Surrogate-model predictions for known or invented materials (not simulated directly)

The (311) surface of IrBe5 (space group F-43m) was studied in ML-DFT (r2SCAN), where its surface energy equals 2.43 J/m².